Learned estimates of DFT results (not calculations):

Task: estimate the ML-DD-RSH-CAM result for Si on O's site in BeO (space group P63mc) (remark: further charges may be stable).
Answer: donor level (+/0) above E$_{v}$ 4.8 eV

Task: estimate the ML-HSE06 result for a Ba$_\text{Sr}$ center in O$_{17}$Si$_{5}$SrY$_{4}$ (space group #11) (remark: further charges may be stable).
Answer: donor level (+/0) above E$_{v}$ 0.8 eV

Task: estimate the ML-HSE06 result for Mg on Sr's site in SrTiO3 (space group Pnma) (remark: further charges may be stable).
Answer: donor level (+/0) above E$_{v}$ 0.6 eV

Q: What does ML-HSE06 give for a Cr$_\text{Ga}$ center in AlGa$_{4}$Sb$_{5}$ (space group #160) (remark: further charges may be stable)?
A: The donor level (+/0) above E$_{v}$ is 0.0 eV.

Q: What does ML-r2SCAN+rVV10 with HSE06 band edges give for a B$_\text{C}$ center in CF$_{2}$Sc$_{2}$ (space group #164) (remark: further charges may be stable)?
A: The donor level (+/0) above E$_{v}$ is 0.5 eV.

Q: What does ML-r2SCAN with HSE06 band edges give for F on O's site in TeO2 (space group P212121) (remark: further charges may be stable)?
A: The donor level (+/0) above E$_{v}$ is 3.0 eV.

Q: What does ML-HSE06 give for S on F's site in Ba(AsF6)F (space group P-1) (remark: further charges may be stable)?
A: The donor level (+/0) above E$_{v}$ is 3.1 eV.

Task: estimate the ML-r2SCAN with HSE06 band edges result for an O$_\text{i}$ center in O$_{3}$SScTa (space group #13) (remark: further charges may be stable).
Answer: donor level (+/0) above E$_{v}$ 0.6 eV

Q: What does ML-HSE06 give for Se on Ga's site in ZnGa2Se4 (space group I-4) (remark: further charges may be stable)?
A: The donor level (+/0) above E$_{v}$ is 0.9 eV.

Task: estimate the ML-r2SCAN with HSE06 band edges result for Br on Se's site in Na2Ni2GeSe5 (space group P42/mbc) (remark: further charges may be stable).
Answer: donor level (+/0) above E$_{v}$ 1.1 eV

Task: estimate the ML-r2SCAN with HSE06 band edges result for a Se$_\text{O}$ center in CaO (space group #225) (remark: further charges may be stable).
Answer: donor level (+/0) above E$_{v}$ 0.7 eV

Q: What does ML-r2SCAN+rVV10 with HSE06 band edges give for a H$_\text{i}$ center in Au$_{2}$BaS$_{4}$Sn (space group #20) (remark: further charges may be stable)?
A: The donor level (+/0) above E$_{v}$ is 0.9 eV.